A machine-learned model estimated all of the following values to approximate the stated functional; they are not calculations or measurements. Some random noise has been added.

We report the estimated r2SCAN meta-GGA relaxed separation energy per unit area for an overlayer of Bi (0001) on Mo-terminated MoB2 (0001) (rhombohedral MoB2 structure) with 7.2 F atoms per square nanometre at the buried interface (remark: not checked against measurements) as 0.2 J/m².
For the work of separation (relaxed, with the impurity staying on whichever surface gives the lower energy) of a film of NiAl (110) on CoSi2 (110) (fluorite structure) with 5.9 Cl atoms per square nanometre at the interface (remark: this method has passed no lab check, and failed one on pairs that react), estimated r²SCAN+rVV10 yields 0.37 J/m².
For Ga-site Sn complexed with Ga-site Au (SnGa–AuGa) in alpha-GaN, estimated HSE06 hybrid DFT gives the pair binding energy for neutral defects (energy cost of separating the pair) as 2.7 eV.
The Eb (positive if bound) for neutral defects that estimated HSE06 hybrid DFT assigns to the (P_{W}–N_{i}) defect complex in tungstenite (WS2) (No. 194) is 0.7 eV.
If you need the dopant segregation energy (positive if the dopant prefers the semiconductor interior to every interface site) for an interstitial W atom at the buried interface of TaC-covered Ge (110) (remark: an idealized interface), estimated r2SCAN meta-GGA gives -3.4 eV.
In estimated r²SCAN+rVV10, the relaxed separation work (lower of the values for leaving the impurity on the film or on the substrate) associated with W (110) on Si-terminated Ti3SiC2 (0001) (312 MAX structure) with C at 1/3 monolayer coverage where the two meet (remark: this method has passed no lab check, and failed one on pairs that react) is about 4.1 J/m².
For reference, the estimated r²SCAN+rVV10 work of separation (relaxed separated slabs minus the joined interface, per unit area, with the impurity on its preferred side) for an interface holding C impurities at 1.0e15 cm⁻² between V (110) and YOF (0001) (rhombohedral oxyfluoride structure) (remark: this method failed a lab check: a work of adhesion's change between two substrates) is about 0.54 J/m².
Going by estimated r²SCAN+rVV10, the interfacial work of separation for a layer of K (110) on a substrate of Ta-terminated TaN (0001) (tungsten carbide structure) with 6.7 atoms/nm² of Si sandwiched between them (remark: this method has passed no lab check, and failed one on pairs that react) should be 1.2 J/m².
The estimated HSE06 hybrid DFT prediction for the association energy (energy released on pairing) for neutral pair from neutral constituents of F on Te's site next to Mg on Zn's site in ZnTe (F-43m) is 1.06 eV.
Modelling K (110) bonded to TaN (110) (rock salt structure) with 0.83 ML of Zr in between (remark: not checked against measurements) with estimated r2SCAN meta-GGA, one finds that the work of separation (relaxed, with the impurity staying on whichever surface gives the lower energy) is about 0.5 J/m².
The estimated HSE06 hybrid DFT data give the association energy for neutral pair from neutral constituents (isolated defects minus complex) for a calcium atom occupying an indium lattice site next to scandium at an interstitial site in cubic indium oxide as 3.97 eV.
Applied to the complex formed by a H atom occupying an O lattice site and an Au atom occupying a Ti lattice site (HO–AuTi) in anatase (titania), estimated HSE06 hybrid DFT gives the binding energy (positive if they attract) (between neutral defects) as about 2.4 eV.
Within the estimated r²SCAN+rVV10 approximation, the interfacial work of separation (both surfaces relaxed, impurity retained by the one that binds it more strongly) for the K (110)/Sc-terminated ScB2 (0001) (aluminium diboride structure) interface after the addition of a sheet density of 2.7e14 N atoms per cm² (remark: this method has passed no lab check, and failed one on pairs that react) takes the value about 1.0 J/m².
For the energy of segregation (dopant at the optimal interface site minus dopant in the semiconductor) of a single In atom replacing Si in the interfacial region of Y0.6B0.4O1.5/Si (100) (remark: an idealized interface; a learned potential made the glass), estimated r2SCAN meta-GGA yields about -0.18 eV.
For F at an interstitial site located at the Ge (100)/ScAs boundary (remark: an idealized interface), we find the estimated r2SCAN meta-GGA solute segregation energy (energy with the dopant at its preferred interface site less that with it in the semiconductor) to be about -1.5 eV.
If estimated r²SCAN+rVV10 is used for an overlayer of Al3Sc (111) on TaN (001) (rock salt structure) with S impurities at 7.6e14 cm⁻² at the buried interface (remark: this method has passed no lab check, and failed one on pairs that react), the resulting work of separation (relaxed separated slabs minus the joined interface, per unit area, with the impurity on its preferred side) is 1.6 J/m².
The entry for a nitrogen–zinc defect pair (N_O–Zn_Ce) in fluorite CeO₂ records the estimated HSE06 hybrid DFT association energy (> 0 is attractive) for neutral pair from neutral constituents as 0.5 eV.
The estimated HSE06 hybrid DFT prediction for the binding energy (positive if they attract) (between neutral defects) of the Pt–Sc complex (Pt_Si–Sc_Si) in zincblende SiGe (ordered mixed crystal) is 1.1 eV.
